Neural-network predictions for real and hypothetical materials (not simulated directly):

formula & space group & method & volume-specific absorption cross-section σ_abs/V of a small sphere in H₂O (700–1350 nm) [μm²/μm³] \\
\hline
AuPd15Mg18C2 & P-6m2, No. 187 & ML-DFT-r2SCAN & 4.10 \\
ScIr2Zn2 & P21/m & ML-DFT-r2SCAN & 4.41 \\
Ga3Pt4HfCa2 & P-4m2, No. 115 & ML-DFT-r2SCAN & 5.56 \\
Y2ZnGa3 & Fmmm & ML-DFT-r2SCAN & 7.00 \\
LaYIr2Ge4 & Immm & ML-DFT-r2SCAN & 7.03 \\
Zn2Cu2Sr & I4/mmm, No. 139 & ML-DFT-r2SCAN & 3.17 \\
Pt3Rh3Ti10 & P-62m, No. 189 & ML-DFT-r2SCAN & 3.83 \\
RuInSb & P4/nmm, No. 129 & ML-DFT-r2SCAN & 5.00 \\
LiTa3B8Rh4 & Imm2, No. 44 & ML-DFT-r2SCAN & 4.21 \\
Au2BaSi2 & C2/c, No. 15 & ML-DFT-r2SCAN & 6.46 \\
AlCuScLi & F-43m, No. 216 & ML-DFT-r2SCAN & 6.03 \\
Rh2SnCo2InMn3 & I4/mmm, No. 139 & ML-DFT-r2SCAN & 6.13 \\
WHf2B4 & Immm, No. 71 & ML-DFT-r2SCAN & 4.82 \\
NiNbP & P1, No. 1 & ML-DFT-r2SCAN & 4.38 \\
Sc2GaGe2 & Immm & ML-DFT-r2SCAN & 4.95 \\
GaIr2YGe & P4/nmm, No. 129 & ML-DFT-r2SCAN & 6.22 \\
RbBaHo2BeAl6Zn2 & P4/mmm & ML-DFT-r2SCAN & 4.57 \\
SrTiGe3Bi3Ir3Rh & P4/nmm & ML-DFT-r2SCAN & 4.64 \\
SrHfZrIr2 & I-4m2 & ML-DFT-r2SCAN & 7.63 \\
Sn3Mn2Ta2Sc12Ge5 & Pmm2, No. 25 & ML-DFT-r2SCAN & 5.31 \\
Y3Er3Ti2O6 & Cmc21 & ML-DFT-r2SCAN & 6.89 \\
WTc3Ti9C5 & C2/m, No. 12 & ML-DFT-r2SCAN & 4.54 \\
Pt12NiIn6Mg3La6 & P42mc, No. 105 & ML-DFT-r2SCAN & 5.37 \\
PtIn3Ni & C2/m, No. 12 & ML-DFT-r2SCAN & 4.88 \\
VMoIr2 & P4/mmm & ML-DFT-r2SCAN & 4.12 \\
Cu2YBa2Si2 & R-3m, No. 166 & ML-DFT-r2SCAN & 7.11 \\
Mn12CrCo3N10 & Cmm2 & ML-DFT-r2SCAN & 5.34 \\
Cu3Mg9Sr & C2/m, No. 12 & ML-DFT-r2SCAN & 2.63 \\
HfRh5 & Cmmm & ML-DFT-r2SCAN & 2.59 \\
Co5Ta & I-42m, No. 121 & ML-DFT-r2SCAN & 3.82 \\
Pd5Ni21Fe6Cs6 & Pnma, No. 62 & ML-DFT-r2SCAN & 5.04 \\
GaInPtCa & C2/m, No. 12 & ML-DFT-r2SCAN & 6.29 \\